# Predictions of a model fitted to DFT for known or invented materials

Calculations on the (10-13) facet of Cs2GdYTe4 (cesium gadolinium yttrium telluride) [P-3m1, no. 164] with ML-r2SCAN meta-GGA yield a valence band maximum below the vacuum level of 4.15 eV.